Surrogate-model predictions

1. C2/m NbTe2(20-1) on Pa-3 SrN2O6(111): surrogate r2SCAN+rVV10 (remark: this method failed a lab check: work of separation) W<sub>sep</sub> 0.23 J/m2
2. Pbam Ru5Si3(110) on P-4m2 Si3Ge(112) [diamond structure (110)]: surrogate r2SCAN+rVV10 (remark: this method failed a lab check: work of separation) W<sub>sep</sub> 3.8 J/m2
3. P6/mmm MgB<sub>2</sub>(10-10)/P6<sub>3</sub>/mmc Nb<sub>2</sub>AlC(0001) interface: surrogate r2SCAN+rVV10 W<sub>sep</sub> 5.47 J/m2
4. P6<sub>2</sub>22 NbGe<sub>2</sub>(10-10)/I4<sub>1</sub>/a CaWO<sub>4</sub>(101) interface: surrogate r2SCAN+rVV10 (remark: this method failed a lab check: work of separation) W<sub>sep</sub> 1.04 J/m2
5. P-3m1 Ta<sub>2</sub>C(0001)/Fm-3m ZrB<sub>12</sub>(100) interface: surrogate r2SCAN+rVV10 W<sub>sep</sub> 4.93 J/m2
6. I4/mcm Ni2B(110) on Pnma LaAsTe(100): surrogate r2SCAN+rVV10 (remark: this method failed a lab check: work of separation) W<sub>sep</sub> 2.38 J/m2
7. Pnma YCuS2(100) on P4/nmm CaHI(001): surrogate r2SCAN+rVV10 W<sub>sep</sub> 0.25 J/m2
8. I4/mcm CuAl<sub>2</sub>(110)/Fm-3m Rb<sub>2</sub>O(111) interface: surrogate r2SCAN+rVV10 (remark: this method failed a lab check: work of separation) W<sub>sep</sub> 1.41 J/m2
9. I4/mmm TiAl3(001) on I4/mcm Mo2B(001): surrogate r2SCAN+rVV10 W<sub>sep</sub> 5.07 J/m2
10. Ibam Ti6Ge5(011) on Fm-3m Au(110): surrogate r2SCAN+rVV10 W<sub>sep</sub> 3.35 J/m2
11. La(001)/AlF<sub>3</sub>(11−20) interface: surrogate r2SCAN+rVV10 (remark: this method failed a lab check: a work of adhesion's change between two substrates) W<sub>sep</sub> 0.65 J/m2
12. I-42d CuAlTe<sub>2</sub>(110)/P4<sub>2</sub>/mnm GeO<sub>2</sub>(100) interface: surrogate r2SCAN+rVV10 W<sub>sep</sub> 0.68 J/m2
13. Pm-3m SrTiO<sub>3</sub>(110)/Pnma YF<sub>3</sub>(010) interface: surrogate r2SCAN+rVV10 W<sub>sep</sub> 1.32 J/m2
14. Ag2BaSnSe4(001) on an AgScO2(01-12) substrate: surrogate r2SCAN+rVV10 W<sub>sep</sub> 0.46 J/m2
15. Pna2<sub>1</sub> CdP<sub>2</sub>(010)/Fm-3m SrO(100) interface: surrogate r2SCAN+rVV10 W<sub>sep</sub> 0.54 J/m2
16. Au(001)/ZrN(001) interface: surrogate r2SCAN+rVV10 (remark: this method has passed no lab check, and failed one on pairs that react) W<sub>sep</sub> 2.44 J/m2